Estimated by a model fitted to DFT

ML-HSE06 gives a nearest-neighbor pair of a H interstitial and Sc substituting for Si in 4H-SiC a binding energy (Fermi level at the valence band's top) of 1.22 eV. ML-estimated HSE06 predicts that a complex of substitutional Mn on the Si site and the Be interstitial at nearest-neighbour separation in zircon-type HfSiO4 has a binding energy (positive if they attract) (Fermi level at the conduction band's bottom) of 0.42 eV. ML-HSE06 predicts that a complex of one Zn atom in place of a host Si atom and Ag occupying one Si site at nearest-neighbour separation in diamond cubic Si has a binding energy evaluated at the conduction band's bottom of 0.8 eV. ML-predicted hybrid DFT (HSE06) gives hydrogen in an interstitial position paired with vanadium in an interstitial position in α-alumina a binding energy E_b (E_F at the CBM, positive if bound) of 0.48 eV. ML-predicted HSE06 gives the Mg_Si-V_Si complex in α-quartz SiO2 a binding energy with the Fermi level at the conduction band's bottom of -4.6 eV. ML-HSE06 gives Sr on Si's site next to W on Zr's site in ZrSiO4 (I41/amd) an association energy for Sr_Si(-2) + W_Zr(-1) → Sr_Si–W_Zr(-3) of -0.18 eV. ML-predicted HSE06 predicts that the Cl-on-N substitution paired with Li at an interstitial site at nearest-neighbour distance in 2H-AlN has a binding energy (attraction positive) for Cl_N(+2) + Li_i(+1) → Cl_N–Li_i(+3) of -0.99 eV. ML-estimated HSE06 predicts that the nearest-neighbour configuration of Re occupying one Zr site and the Ta_Hf substitutional defect in Hf0.5Zr0.5O2 in hafnia's polar orthorhombic form, with Hf and Zr in alternate (001) planes has an energy lowering upon pairing, Re_Zr(-2) + Ta_Hf(-3) → Re_Zr–Ta_Hf(-5) of -0.12 eV.